{"formula": "1L ZrSe2 in contact with PtTe", "xc": "ML-r2SCAN+rVV10", "unrelaxed separation energy per unit area [J m⁻²]": 0.3}
{"formula": "In0.4375Ga0.5625As–Al0.75Ga0.25As heterointerface, strained to GaAs (001)", "xc": "ML-HSE06+SOC", "remark": "this method failed a lab check", "valence band offset ΔE_v (positive if lower in Al0.75Ga0.25As) [eV]": 0.6}
{"formula": "ZnCd2Te3(0 1 0) surface", "sg": "Cc", "xc": "ML-r²SCAN", "surface energy [J m⁻²]": 0.3}
{"formula": "In5Al3Mg3SiS14", "sg": "P-1", "xc": "ML-r2SCAN+rVV10", "shear modulus [GPa]": 19}